Machine-learning estimates, not calculations

Calculations on substitutional C next to substitutional P in Si with surrogate HSE06 yield a binding energy ((C(Si)-P(Si))⁺¹ formed from C(Si)⁰ + P(Si)⁺¹, energy released on pairing) of -0.57 eV.
Calculations on a Si dopant on a P site next to Fe in an interstitial position in InP with estimated HSE06 (remark: shallow levels aren't counted) yield a donor level (+1/0) above Ev of 0.67 eV.
With ML-predicted HSE06, we obtain for substitutional Sr next to Co in an interstitial position in Ge a binding energy ((Sr(Ge)-Coᵢ)⁰ formed from Sr(Ge)⁻¹ + Coᵢ⁺¹, energy released on pairing) of 0.77 eV.
Calculations on Mg on C's site next to interstitial N in C (space group Fd-3m) with surrogate HSE06 yield a binding energy ((Mg(C)-Nᵢ)⁰ formed from Mg(C)⁰ + Nᵢ⁰, energy released on pairing) of 4.26 eV.
Calculations on Ru hopping between interstitial positions in zinc blende ZnS (charge state +4) with surrogate r2SCAN yield a migration barrier of 1.62 eV.
Calculations on a Ge dopant on a Ga site next to a Te dopant on an As site in GaAs with surrogate HSE06 yield a binding energy (EF = Ev + Eg/2, energy released on pairing) of -0.48 eV.
Calculations on a B-on-N antisite next to a Li dopant on a B site in h-BN with estimated HSE06 yield a binding energy (neutral defects, energy released on pairing) of 3.84 eV.
Calculations on an Y dopant on a Hf site next to Cr in an interstitial position in monoclinic HfO₂ with estimated HSE06 yield a binding energy ((Y(Hf)-Crᵢ)⁻³ formed from Y(Hf)⁻¹ + Crᵢ⁻², energy released on pairing) of -0.2 eV.
Calculations on a La dopant on a Si site next to Na in an interstitial position in 4H-SiC (space group P6₃mc, #186) with ML-estimated HSE06 (remark: shallow levels aren't counted) yield a donor level (+1/0) above Ev of 0.69 eV.
Calculations on interstitial Cu next to interstitial vanadium (V, which isn't a vacancy) in anatase TiO2 (space group I41/amd) with ML-HSE06 (remark: shallow levels aren't counted) yield a transition level (+5/+4) below Ec of 1.97 eV.
With ML-HSE06, we obtain for interstitial C next to interstitial H in CaF2 (space group Fm-3m) a binding energy ((Cᵢ-Hᵢ)⁺³ formed from Cᵢ⁺² + Hᵢ⁺¹, energy released on pairing) of -0.39 eV.
Calculations on Be in an interstitial position next to Fe in an interstitial position in monoclinic ZrO₂ (space group P2₁/c, #14) with surrogate HSE06 yield a binding energy (neutral defects, energy released on pairing) of 0.49 eV.
With estimated r2SCAN, we obtain for migration of the Ru(Nb)–V(Nb) pair in Nb a migration barrier of 1.48 eV.
With ML-HSE06, we obtain for an O monovacancy next to Be in an interstitial position in alpha-quartz SiO₂ (space group P3₂21, #154) a binding energy ((V(O)-Beᵢ)⁺⁴ formed from V(O)⁺² + Beᵢ⁺², energy released on pairing) of -2.5 eV.
Calculations on Ca on In's site next to Nb on Zn's site in InGaZnO4 (space group P2/m) (an ordered alloy) with surrogate HSE06 yield a binding energy (neutral defects, energy released on pairing) of 2.92 eV.
With estimated HSE06, we obtain for migration of the Cu(Zn)–V(Zn) pair in ZnSe (charge state -3) a migration barrier of 1.35 eV.
Calculations on Hf migration by the vacancy mechanism in Co (space group P63/mmc) (hcp, on Co's site, paired with a vacancy of Co) with surrogate r2SCAN yield a migration barrier of 1.05 eV.
Calculations on an O dopant on a N site next to a native Ga interstitial in GaN with ML-predicted HSE06 (remark: shallow levels aren't counted) yield a transition level (+4/+2) above Ev of 1.2 eV.
Calculations on migration of the Ti(Si)–V(Si) pair in fluorite-type CoSi₂ with surrogate r2SCAN yield a migration barrier of 1.96 eV.
Calculations on a Ga dopant on a Zr site next to a Ti dopant on a Hf site in HfZrO₄ (space group Pc, #7) (atomically ordered alloy) with estimated HSE06 yield a binding energy (EF = Ev + Eg/2, energy released on pairing) of 0.21 eV.
With ML-predicted HSE06, we obtain for a La dopant on a Mg site next to a La dopant on a Mg site in MgO a binding energy ((La(Mg)-La(Mg))⁺¹ formed from La(Mg)⁺¹ + La(Mg)⁺¹ + e⁻, energy released on pairing) of -0.07 eV.
With estimated r2SCAN, we obtain for He hopping between interstitial positions in orthorhombic Si₂N₂O (charge state -2) a migration barrier of 0.97 eV.
Calculations on an Al dopant on a Ga site next to a N dopant on a P site in GaP with ML-estimated HSE06 yield a binding energy ((Al(Ga)-N(P))⁰ formed from Al(Ga)⁰ + N(P)⁰, energy released on pairing) of 0.25 eV.
Calculations on a B dopant on a Si site next to a Be dopant on a Hf site in HfSiO₄ (space group I4₁/amd, #141) with ML-HSE06 yield a binding energy (neutral defects, energy released on pairing) of 1.51 eV.